Machine-learning estimates, not calculations

Calculations on Pm-3m PdCu3(100) on Cmcm TiSi2(021) with estimated r2SCAN+rVV10 yield an ideal work of separation of 3.38 J m-2.

Calculations on Cu<sub>2</sub>S (102) on ThO<sub>2</sub> (111) with estimated r2SCAN+rVV10 yield an ideal work of separation of 0.88 J m-2.